{"formula": "tetragonal intermetallic NaZr₆NbV₁₆", "sg": "P4̄m2, no. 115", "xc": "ML-r²SCAN", "estimated E_gap [eV]": 0.00}
{"formula": "monoclinic Cu₆Sn₅(001)/hexagonal MoS₂(0001) contact", "xc": "ML-r²SCAN+rVV10 with HSE06 band edges", "remark": "this method failed a lab check", "barrier height ΦBn [eV]": 0.45}
{"formula": "triclinic Ca₂Sb₂O₅", "sg": "P1̄, no. 2", "case": "(010) slab, from the bulk band edges", "xc": "ML-r²SCAN", "ionization potential (IP) [eV]": 5.14}
{"formula": "triclinic K₄MgP₁₄ (potassium magnesium phosphide)", "sg": "P1̄, no. 2", "case": "(11̄0) slab, from the bulk band edges", "xc": "ML-r²SCAN", "ionization potential (IP) [eV]": 4.20}
{"formula": "Fm-3m ScSb(100) on Pca21 PtGeSe(010)", "xc": "ML-r²SCAN+rVV10", "remark": "this method failed a lab check", "work of separation (WoS) [J m⁻²]": 0.96}
{"formula": "monoclinic MgIrO₄ (magnesium iridium oxide)", "sg": "P2/c, no. 13", "case": "neutral iridium vacancy defect, Ir-rich", "xc": "ML-r²SCAN", "ΔEf [eV]": 7.21}
{"formula": "hexagonal Sr₆LiZnB₅O₁₅", "sg": "P6̄m2, no. 187", "xc": "ML-r²SCAN", "shear modulus [GPa]": 36.9}
{"formula": "tetragonal Ni₄Ir₂GaSi (nickel iridium gallium silicide)", "sg": "P4̄m2, no. 115", "xc": "ML-r²SCAN", "estimated E_gap [eV]": 0.00}